# A fitted model's guesses for real and hypothetical materials

When Ta(111)/ML PdS2 is calculated with ML-r2SCAN+rVV10 with HSE06 band edges (remark: this method failed a lab check), the Φ_Bn is 1.42 eV.
We ran ML-r²SCAN on Y3Sb2Te [P-3m1] and found that its shear modulus G is 39.2 GPa.